Output of a DFT surrogate (not calculations):

Q: What does ML-r2SCAN+rVV10 give for CaSe2 (space group I4/mcm)?
A: The mean electron effective mass is 0.48 m_e.

Task: estimate the ML-r2SCAN+rVV10 result for CdSnI6 (space group P-31c).
Answer: mean electron effective mass 0.77 m_e

Task: estimate the ML-r2SCAN+rVV10 result for HgGaSe2 (space group C2/c).
Answer: mean electron effective mass 0.36 m_e

Task: estimate the ML-DFT-r2SCAN result for Zn4TeC3O9 (space group I4mm).
Answer: mean electron effective mass 1.58 m_e

Task: estimate the ML-r2SCAN+rVV10 result for YSe2Br2 (space group C2/m).
Answer: mean electron effective mass 1.09 m_e

Q: What does ML-r2SCAN+rVV10 give for Cs2HgPdCl6 (space group I4/mmm)?
A: The mean electron effective mass is 0.75 m_e.

Task: estimate the ML-DFT-r2SCAN result for BaAu2SnSe4 (space group P422).
Answer: mean electron effective mass 0.39 m_e

Q: What does ML-DFT-r2SCAN give for BeZn2Te3 (space group Fdd2)?
A: The mean electron effective mass is 0.37 m_e.

Q: What does ML-r2SCAN+rVV10 give for Na3Al2As3 (space group P21/m)?
A: The mean electron effective mass is 0.38 m_e.

Q: What does ML-r2SCAN+U give for Cu3ZrO5 (space group P2_1)?
A: The mean electron effective mass is 4.7 m_e.

Q: What does ML-r2SCAN+rVV10 give for Cs4Rb2Ca3At6Cl6 (space group I4/mmm)?
A: The mean electron effective mass is 0.37 m_e.

Q: What does ML-r2SCAN+rVV10 give for KPrTe2S5 (space group P21)?
A: The mean electron effective mass is 0.57 m_e.

Task: estimate the ML-r2SCAN+rVV10 result for Ga2Re2Sn2Po2I3Br2 (space group P-1).
Answer: mean electron effective mass 0.76 m_e

Q: What does ML-r2SCAN, without spin-orbit coupling, over all directions give for Ag8Ge4OSe4S7 (space group C2)?
A: The mean electron effective mass is 0.186 m_e.

Q: What does ML-DFT-r2SCAN give for KRbNiO2 (space group C2/c)?
A: The mean electron effective mass is 12.9 m_e.

Q: What does ML-DFT-r2SCAN give for TiMnSnTeO3 (space group Pca2_1)?
A: The mean electron effective mass is 1.42 m_e.

Task: estimate the ML-r2SCAN+rVV10 result for ordered Rb3Te1.5S1.5As (space group Aem2).
Answer: mean electron effective mass 0.71 m_e

Task: estimate the ML-DFT-r2SCAN result for YBiSeO6 (space group P-31c).
Answer: mean electron effective mass 0.63 m_e

Q: What does ML-r2SCAN+U give for Te3SO12 (space group P-1)?
A: The mean electron effective mass is 0.64 m_e.

Q: What does ML-r2SCAN+U give for uranium(IV) oxide phosphate (space group P2_1)?
A: The mean electron effective mass is 18.9 m_e.

Q: What does ML-DFT-r2SCAN give for Gd3BiO6 (space group C2/m)?
A: The mean electron effective mass is 1.22 m_e.

Q: What does ML-r2SCAN+U give for CdSO4·H2O (space group C2/c)?
A: The mean electron effective mass is 0.50 m_e.

Q: What does ML-r2SCAN+rVV10 give for LiH20C12S2N7O5 (space group P2_1/c)?
A: The mean electron effective mass is 7.5 m_e.

Task: estimate the ML-DFT-r2SCAN result for Cs2ZnO2 (space group P2_1/c).
Answer: mean electron effective mass 0.40 m_e

Task: estimate the ML-r2SCAN+rVV10 result for K2Ca3Br4F4 (space group P1).
Answer: mean electron effective mass 0.47 m_e

Task: estimate the ML-r2SCAN+rVV10 result for ordered LiCaSb0.5As0.5 (space group P-6m2).
Answer: mean electron effective mass 0.47 m_e

Task: estimate the ML-DFT-r2SCAN result for Zn3GaInS6 (space group R3).
Answer: mean electron effective mass 0.240 m_e

Q: What does ML-r2SCAN+rVV10 give for (NF3)2·HF (space group C2)?
A: The mean electron effective mass is 1.50 m_e.

Task: estimate the ML-r2SCAN+rVV10 result for Cs2UO2(NO3)4 (space group P2_1/c).
Answer: mean electron effective mass 45 m_e

Task: estimate the ML-DFT-r2SCAN result for ordered K1.5Rb1.5MgCu2F11 (space group C2/m).
Answer: mean electron effective mass 11.0 m_e

Task: estimate the ML-r2SCAN+U result for CdCo4O8 (space group R-3m).
Answer: mean electron effective mass 4.5 m_e

Task: estimate the ML-DFT-r2SCAN result for RbLiCd3O4 (space group P1).
Answer: mean electron effective mass 0.29 m_e